KSnSe₃ [#2] by ML-r2SCAN with spin–orbit coupling => spin-splitting coefficient αCB 0.0000 eV Å
Eu(NH₃)₂Br₂ [#12] by ML-r2SCAN with spin–orbit coupling => spin-splitting coefficient αCB 0.0001 eV Å
C₁₂Li₁₀N₄O₆ [#5] by ML-r2SCAN with spin–orbit coupling => spin-splitting coefficient αCB 0.0147 eV Å
C₂H₅ClZn [#61] by ML-r2SCAN with spin–orbit coupling => spin-splitting coefficient αCB 0.0000 eV Å
SrLa₄Al₄TiO₁₅ [#65] by ML-r2SCAN with spin–orbit coupling => spin-splitting coefficient αCB 0.0000 eV Å
Na₂HfGe₂O₇ [#2] by ML-r2SCAN with spin–orbit coupling => spin-splitting coefficient αCB 0.0000 eV Å
Ba₂MgBr₆ [#164] by ML-r2SCAN with spin–orbit coupling => spin-splitting coefficient αCB 0.0000 eV Å
Y₁₀S₁₉ [#86] by ML-r2SCAN with spin–orbit coupling => spin-splitting coefficient αCB 0.0000 eV Å
C15H10O6Mg [P2/c] by ML-r2SCAN with spin–orbit coupling => spin-splitting coefficient αCB 0.0000 eV Å
LaIn3Se6 [P21/m] by ML-r2SCAN with spin–orbit coupling => spin-splitting coefficient αCB 0.0000 eV Å
In₂SnBi₂SeO₇ [#76] by ML-r2SCAN with spin–orbit coupling => spin-splitting coefficient αCB 0.2810 eV Å
RaTi(TaO₄)₂ [#12] by ML-r2SCAN with spin–orbit coupling => spin-splitting coefficient αCB 0.0000 eV Å
C2H5CdN3O5S [P-1] by ML-r2SCAN with spin–orbit coupling => spin-splitting coefficient αCB 0.0000 eV Å
In₂TeS₂ [#160] by ML-r2SCAN with spin–orbit coupling => spin-splitting coefficient αCB 0.5237 eV Å
Cu3TaSe3S [I4/mcm] by ML-r2SCAN with spin–orbit coupling => spin-splitting coefficient αCB 0.2135 eV Å
C₁₈H₃₀Cl₂N₆O₈ [#2] by ML-r2SCAN with spin–orbit coupling => spin-splitting coefficient αCB 0.0000 eV Å
CsSeCN [#62] by ML-r2SCAN with spin–orbit coupling => spin-splitting coefficient αCB 0.0000 eV Å
C8H5FeNO2S [P21/m] by ML-r2SCAN with spin–orbit coupling => spin-splitting coefficient αCB 0.0000 eV Å
Sr₂Ca₄Ge₂HN [#225] by ML-r2SCAN with spin–orbit coupling => spin-splitting coefficient αCB 0.0000 eV Å
Si₃H₃N₇O₃ [#2] by ML-r2SCAN with spin–orbit coupling => spin-splitting coefficient αCB 0.0000 eV Å
LiAsP₂S₆ [#4] by ML-r2SCAN with spin–orbit coupling => spin-splitting coefficient αCB 0.1358 eV Å
SrAgAlF₆ [#163] by ML-r2SCAN with spin–orbit coupling => spin-splitting coefficient αCB 0.0000 eV Å
Sr₃In₂(SO₃)₆ [#167] by ML-r2SCAN with spin–orbit coupling => spin-splitting coefficient αCB 0.0000 eV Å
Sr7Ca2Bi2Sb4 [I4/mmm] by ML-r2SCAN with spin–orbit coupling => spin-splitting coefficient αCB 0.0000 eV Å